Estimates for ideal, clean interfaces

tetragonal TiAl3 (101) on top of tetragonal HfSiS (001)
functional: surrogate r2SCAN+rVV10
work of separation (WoS): 1.3 J/m^2

cubic ZrN (100) on top of trigonal Cs2PtC2 (11-20)
functional: surrogate r2SCAN+rVV10
remark: this method failed a lab check: work of separation
work of separation (WoS): 1 J/m^2

hexagonal Mg (0001) on top of cubic V (110)
functional: surrogate r2SCAN+rVV10
work of separation (WoS): 2.59 J/m^2

hexagonal Na3As (10-10) on top of orthorhombic SrZnO2 (101)
functional: surrogate r2SCAN+rVV10
work of separation (WoS): 1.04 J/m^2

Fd-3m PrPt2(100) on I4/mmm Pt2Si(112)
functional: surrogate r2SCAN+rVV10
work of separation (WoS): 3.38 J/m^2

C2/m BaBiO3(111) on Fm-3m SnTe(110)
functional: surrogate r2SCAN+rVV10
work of separation (WoS): 1.14 J/m^2

monoclinic Ni3Sn4 (20-1) on top of hexagonal ThNi2 (0001)
functional: surrogate r2SCAN+rVV10
work of separation (WoS): 3.34 J/m^2

Mo(110) on GaPO4(01−12) (berlinite structure)
functional: surrogate r2SCAN+rVV10
remark: this method failed a lab check: a work of adhesion's change between two substrates
interfacial cleavage energy: 1.77 J/m^2

Fm-3m TiN(100) on P213 FeSi(100)
functional: surrogate r2SCAN+rVV10
remark: this method failed a lab check: work of separation
work of separation (WoS): 3.36 J/m^2

rhombohedral ZnCO3 (10-14) on top of tetragonal CaO2 (001)
functional: surrogate r2SCAN+rVV10
work of separation (WoS): 0.41 J/m^2

cubic ScAl3 (100) on top of tetragonal CuAlTe2 (001)
functional: surrogate r2SCAN+rVV10
remark: this method failed a lab check: work of separation
work of separation (WoS): 1.5 J/m^2

Fm-3m ThSe(100) on Fm-3m NiSi2(110)
functional: surrogate r2SCAN+rVV10
work of separation (WoS): 1.87 J/m^2

cubic Ba3SnO (110) on top of hexagonal Ti5Si3 (10-11)
functional: surrogate r2SCAN+rVV10
work of separation (WoS): 1.43 J/m^2

cubic HoMg (100) on top of tetragonal RbAlF4 (100)
functional: surrogate r2SCAN+rVV10
remark: this method failed a lab check: work of separation
work of separation (WoS): 1.03 J/m^2

cubic TmAu (111) on top of tetragonal Sr4P2O (110)
functional: surrogate r2SCAN+rVV10
remark: this method failed a lab check: work of separation
work of separation (WoS): 1.4 J/m^2

tetragonal Pt2Si (101) on top of rhombohedral RbTmO2 (0001)
functional: surrogate r2SCAN+rVV10
remark: this method failed a lab check: work of separation
work of separation (WoS): 0.54 J/m^2

P4/mmm MnIr(110) on P-3m1 CaCd2As2(0001)
functional: surrogate r2SCAN+rVV10
remark: this method failed a lab check: work of separation
work of separation (WoS): 2.14 J/m^2

Pm-3m RbAu(110) on Fm-3m KI(110)
functional: surrogate r2SCAN+rVV10
work of separation (WoS): 0.34 J/m^2

hexagonal YSi2 (10-11) on top of hexagonal Tm (10-11)
functional: surrogate r2SCAN+rVV10
work of separation (WoS): 2.49 J/m^2

P63/mmc Zr3Al3C5(0001) on Fm-3m PbSe(111)
functional: surrogate r2SCAN+rVV10
remark: this method failed a lab check: work of separation
work of separation (WoS): 1.21 J/m^2

tetragonal Mo5Si3 (110) on top of orthorhombic FeSe2 (010)
functional: surrogate r2SCAN+rVV10
remark: this method failed a lab check: work of separation
work of separation (WoS): 2.31 J/m^2

cubic Cs (110) on top of tetragonal CuAlS2 (101)
functional: surrogate r2SCAN+rVV10
remark: this method failed a lab check: work of separation
work of separation (WoS): 0.88 J/m^2

cubic NiMnSb (110) on top of monoclinic As2Te3 (201)
functional: surrogate r2SCAN+rVV10
remark: this method failed a lab check: work of separation
work of separation (WoS): 1.15 J/m^2

cubic Li3Sb (110) on top of cubic ZnS (110)
functional: surrogate r2SCAN+rVV10
work of separation (WoS): 0.77 J/m^2